Estimated by a model fitted to DFT

formula; system; theory; remark; result
SiC; diffusing Co interstitials, q = 0, 4H; ML-r2SCAN; -; activation energy for migration 1.58 eV
polar orthorhombic HfO2; interstitial Be atom directly beside W on the Hf sublattice; ML-predicted HSE06; shallow levels aren't counted; (-4/-6) level measured from the valence band maximum 5.95 eV